Surrogate-model predictions

tungstenite (tungsten disulphide) in #194, F_{S}-P_{S} associate
functional: ML-predicted HSE06
binding energy (positive if they attract) (Fermi level at mid-gap): 0.56 eV

C in Fd-3m, Sb on C's site next to interstitial H
functional: surrogate HSE06
binding energy (positive if they attract) (between neutral defects): 2.54 eV

wurtzite GaN in P63mc, As on N's site next to Y on Ga's site
functional: ML-estimated HSE06
binding energy (positive if they attract) (As_N(+1) + Y_Ga(0) → As_N–Y_Ga(+1)): -0.16 eV

corundum (aluminium oxide), Y_{Al}-Clᵢ associate
functional: surrogate HSE06
binding energy (positive if they attract) (Fermi level at the conduction band's bottom): 0.68 eV

alpha-quartz SiO2 in P3221, B on Si's site next to Hf on Si's site
functional: estimated HSE06
binding energy (positive if they attract) (between neutral defects): 0.52 eV

zinc(II) oxide, Zr_{Zn}-Liᵢ associate
functional: ML-estimated HSE06
binding energy (positive if they attract) (Zr_Zn(+2) + Li_i(+1) → Zr_Zn–Li_i(+3)): -0.95 eV

monoclinic HfO2 in P21/c, Sc on Hf's site next to interstitial Co
functional: ML-HSE06
binding energy (positive if they attract) (Sc_Hf(-1) + Co_i(0) → Sc_Hf–Co_i(-1)): 0.26 eV

monoclinic IGZO in #10, Mg_{Ga}-Sr_{Zn} associate, an ordered alloy
functional: ML-predicted HSE06
binding energy (positive if they attract) (between neutral defects): 0.23 eV

monoclinic ordered Hf₀.₅Zr₀.₅O₂ in #7, Ga_{Hf}-Si_{Zr} associate, an ordered alloy
functional: ML-predicted HSE06
binding energy (positive if they attract) (Ga_Hf(0) + Si_Zr(+1) → Ga_Hf–Si_Zr(+1)): 0.56 eV

beta-silicon nitride in #176, Zr_{Si}-Oᵢ associate
functional: ML-HSE06
binding energy (positive if they attract) (Zr_Si(0) + O_i(0) → Zr_Si–O_i(0)): 0.95 eV

gallium(III) arsenide, Zn_{Ga}-Niᵢ associate
functional: ML-predicted HSE06
binding energy (positive if they attract) (Zn_Ga(-1) + Ni_i(0) → Zn_Ga–Ni_i(-1)): 0.17 eV

h-BN in P63/mmc, Ga on B's site next to Mg on B's site
functional: surrogate HSE06
binding energy (positive if they attract) (between neutral defects): 0.5 eV

cassiterite (stannic oxide), Mg_{Sn}-Coᵢ associate
functional: ML-HSE06
binding energy (positive if they attract) (between neutral defects): 5.36 eV

monoclinic ZrO2 in P21/c, Ge on Zr's site next to In on Zr's site
functional: ML-predicted HSE06
binding energy (positive if they attract) (Ge_Zr(+1) + In_Zr(0) → Ge_Zr–In_Zr(+1)): 0.42 eV

bixbyite indium sesquioxide in #206, Be_{In}-K_{In} associate
functional: ML-HSE06
binding energy (positive if they attract) (Be_In(0) + K_In(-1) → Be_In–K_In(-1)): 1.81 eV

aluminum nitride, V_{Al}-V_{Al} associate
functional: ML-HSE06
binding energy (positive if they attract) (v_Al(0) + v_Al(0) → v_Al–v_Al(0)): 0.84 eV

2H-tungsten diselenide, V_{W}-Coᵢ associate
functional: surrogate HSE06
binding energy (positive if they attract) (Fermi level at the conduction band's bottom): 1.79 eV

cubic scandium(III) oxide, Zr_{Sc}-Niᵢ associate
functional: ML-estimated HSE06
binding energy (positive if they attract) (Zr_Sc(+1) + Ni_i(+1) → Zr_Sc–Ni_i(+2)): -0.24 eV

anatase titania, F_{O}-Coᵢ associate
functional: ML-estimated HSE06
binding energy (positive if they attract) (F_O(+1) + Co_i(+1) → F_O–Co_i(+2)): -0.14 eV

β-Ga2O3 in C2/m, I on O's site next to N on O's site
functional: ML-HSE06
binding energy (positive if they attract) (between neutral defects): 2.35 eV

Cu2O in Pn-3m, As on Cu's site next to Si on O's site
functional: estimated HSE06
binding energy (positive if they attract) (As_Cu(+1) + Si_O(0) → As_Cu–Si_O(+1)): 0.98 eV

zinc-blende InP in F-43m, F on P's site next to N on P's site
functional: ML-HSE06
binding energy (positive if they attract) (Fermi level at the conduction band's bottom): 0.4 eV

germanium, Fᵢ-Nᵢ associate
functional: ML-estimated HSE06
binding energy (positive if they attract) (between neutral defects): 1.59 eV

zinc(II) selenide, F_{Se}-Sb_{Zn} associate
functional: ML-predicted HSE06
binding energy (positive if they attract) (between neutral defects): 1.76 eV

quartz-type germanium oxide, Lu_{Ge}-S_{O} associate
functional: surrogate HSE06
binding energy (positive if they attract) (Lu_Ge(+1) + S_O(+2) → Lu_Ge–S_O(+3)): 3.02 eV

zinc-blende GaP in F-43m, Na on Ga's site next to interstitial Mn
functional: surrogate HSE06
binding energy (positive if they attract) (Na_Ga(-1) + Mn_i(+2) → Na_Ga–Mn_i(+1)): 1.69 eV

2H-molybdenum(IV) sulfide, Fe_{Mo}-Naᵢ associate
functional: estimated HSE06
binding energy (positive if they attract) (Fermi level at the conduction band's bottom): -0.03 eV

4H-silicon carbide, Bi_{C}-C_{Si} associate
functional: estimated HSE06
binding energy (positive if they attract) (Bi_C(-1) + C_Si(0) → Bi_C–C_Si(-1)): 2.13 eV

cubic yttrium(III) oxide in #206, Ag_{Y}-Zr_{Y} associate
functional: estimated HSE06
binding energy (positive if they attract) (Ag_Y(-2) + Zr_Y(0) → Ag_Y–Zr_Y(-2)): 0.28 eV

silicon, N_{Si}-Cuᵢ associate
functional: estimated HSE06
binding energy (positive if they attract) (N_Si(-1) + Cu_i(+1) → N_Si–Cu_i(0)): 1.51 eV